Estimates, from a fitted model

# ML-estimated Debye temperature [K]; ML-estimated total thermal conductivity [W/m·K]; ML-estimated formation enthalpy [eV/atom]; ML-estimated mean atomic volume [Å³]; ML-estimated highest phonon frequency [cm-1]
LaSrCuO4 (lanthanum strontium copper oxide) = 423 2.87 -2.56 13.32 617
Co6As4Au = 339 4.20 -0.21 13.35 323
Zr0.3Mo0.7N0.935 (zirconium molybdenum nitride) = 581 16.9 -0.88 10.74 618
PtNi4P1.8O0.2 = 323 8.4 -0.53 11.70 441
PrCo4Sb12 (praseodymium cobalt antimonide) = 297 3.44 -0.27 22.5 252
ZnZrFe2Sb2 (zinc zirconium iron antimonide) = 303 4.35 -0.39 18.33 264
intermetallic Gd3Ti6Cu3Sn11 = 289 8.3 -0.50 20.8 256
Ca3Cr2(GeSe4)3 = 227 1.00 -0.97 24.9 327
Ca0.9Sr0.1Ag1.86S2 = 247 0.85 -1.06 21.0 284
LaPrSTeO = 229 1.68 -2.78 24.7 443
TbRh2B2C = 371 21.3 -0.61 12.23 1112
intermetallic EuAuSn2 = 185 14.6 -0.63 25.2 166
Ba2MnTm2Se2O2 = 220 1.44 -2.37 22.0 415
intermetallic Pd0.41Rh0.59 = 403 98 0.01 14.17 233
K4Ti5O12 (potassium titanium oxide) = 473 3.09 -3.01 13.95 869
CNi3Sn = 326 18.0 -0.09 11.64 641